Surrogate-model predictions for known or invented materials (not first-principles results).

Within ML-DFT-r2SCAN, CuBi2S4 (Fd-3m) is found to have a ρ(300 K) of 113 μΩ·cm.
Within ML-r2SCAN+rVV10, NiAl(110) on a MgTiO3(10−14) substrate (remark: this method failed a lab check) is found to have a reversible work per unit area to separate the interface into two free surfaces of 0.97 J m-2.
the interface between GaPb and a-HfO2 was studied in ML-DFT-r2SCAN (remark: a learned potential made the glass), where its work per unit area to separate the interface without relaxation equals 0.35 J m-2.
Within ML-HSE06 + SOC, AlAs0.8125P0.1875/Si0.03125Ge0.96875 on InP(001) (remark: this method failed a lab check) is found to have a ΔE_v (AlAs0.8125P0.1875 relative to Si0.03125Ge0.96875) of -1.14 eV.